crystal & space group & functional & result \\
\hline
hexagonal Sc3Fe2MoO9 & P63mc, no. 186 & ML-r²SCAN+U & widest phonon gap 10 cm-1 \\
hexagonal BaPt2O5(0001) surface & P-6m2, no. 187 & ML-r²SCAN+U & filled surface states above valence top 0.18 eV \\